Estimates, from a fitted model

Table. ML-estimated C33 [gigapascals].
LuCo₂B₂C 327
ruthenium rhodium oxide (Ru₆Rh₄O₁₅) 379
P4/nmm NiBrF 37.8
KLiSeO₄ (No. 173) 57
Ni₅As₃O₁₂F 240
Hf2Te0.9Se0.1 153
CeRu2Si1.25Ge0.75 181
BaSn₉Br₄F₁₆ 32.4